According to ML-r2SCAN+rVV10, TiN(001) bonded to fluorite-type SrF2(110) (remark: this method failed a lab check) has an interface separation energy of 0.67 J/m2.
At the ML-r²SCAN level, Ba3Ca3PdP2 (I-4m2, No. 119) shows a compression modulus of 30.8 GPa.
According to ML-r2SCAN, quasi-harmonic to first order, TiZr7N12 (Pm, No. 6) has an αV/3 at 300 K (r2SCAN) of 7.9 10⁻⁶/K.
At the ML-r2SCAN+rVV10 with HSE06 band edges level, cubic InAs(110) with a tetragonal ZnGeP2(101) overlayer shows a ΔEv (film relative to the substrate) of -0.08 eV.
According to ML-BEEF-vdW, Sr2Nb5H9 (P3m1, No. 156) has an estimated VBM–CBM gap of 0.00 eV.
According to ML-r²SCAN, non-crystalline TiLaON (27.2 at.% Ti, 10.1 at.% La, 48.9 at.% O and 13.8 at.% N) (remark: a learned potential made the glass) has a ΔEf of -2.59 eV per atom.
At the ML-r2SCAN with HSE06's shift level, amorphous Hf40Al37Mg23 oxide (remark: a learned potential made the glass; this method failed a lab check) shows an estimated Tauc gap energy ET of 5.73 eV.
According to ML-r2SCANh, Si4Ag8Hg7S19 (Cm, No. 8) has a static dielectric constant κ of 14.9.
According to ML-r²SCAN, Y7ZrPPt4Rh (Pmmm, No. 47) has a shear modulus μ of 38.4 GPa.
According to ML-r2SCAN with hybrid band edges, amorphous Zr0.6Ac0.4O1.8 on GaN (remark: a learned potential made the glass; this method failed a lab check) has a conduction band offset (insulator relative to the semiconductor) of 1.61 eV.
According to ML-r2SCAN+rVV10 with HSE06 band edges, monoclinic Ga2O3(100) with a cubic SrSe(100) overlayer has a ΔEv (film relative to the substrate) of 2.68 eV.
According to ML-r2SCAN+rVV10, non-crystalline hafnium tungsten tantalum oxide (W/(Hf+W+Ta) = 0.28, Ta/(Hf+W+Ta) = 0.18) (remark: a learned potential made the glass) has a density ρ of 7.64 g/cc.
According to ML-r²SCAN, the (110) Li2UTe2O10 surface (Aea2, No. 41) (from the bulk band edges) has an IP of 8.06 eV.
At the ML-r2SCAN+rVV10 with HSE06 band edges level, a fcc Cu(100)/trigonal TiS2(0001) Schottky contact (remark: this method failed a lab check) shows an electron barrier height of 0.22 eV.
According to ML-r2SCAN+rVV10, Li2PtBr6 (R-3, No. 148) has an effective mass of electrons of 2.45 mₑ.
According to ML-r2SCAN with HSE06 band edges, Zr5Te4 on AlN(000-1) (remark: this method failed a lab check) has an electron barrier height of 2.11 eV.
At the ML-r²SCAN level, SrCa2Au4 (Immm) shows a shear modulus μ of 20.5 GPa.
At the ML-r²SCAN level, Ga3O3(PO4) (R3m, No. 160) shows an estimated VBM–CBM gap of 4.38 eV.
According to ML-r2SCAN+rVV10, the (01-12) Ba3Se2Te surface (P-3m1, No. 164) has an IP of 4.39 eV.
According to ML-r2SCANh, BaMoO4 (I41/a, No. 88) has a static dielectric constant κ of 9.3.
According to ML-r²SCAN, Bi2Ti3(PO4)6 (R3, No. 146) has an effective mass of holes of 9.4 mₑ.
According to ML-HSE06, Cu2Al2TeS3 (C2) has an electronic dielectric constant of 6.11.
According to ML-r²SCAN, a-Fe-Ti-Mo (18 at.% Ti and 15 at.% Mo, balance Fe) (remark: a learned potential made the glass) has an energy of formation of 0.14 eV per atom.
According to ML-HSE06, a zirconium atom occupying a holmium lattice site (Zr_Ho) in Li6Ho(BO3)3 (P21/c, No. 14) (remark: further charges may be stable; 4f levels left out) has an E(0/−) - E_VBM of 6.12 eV.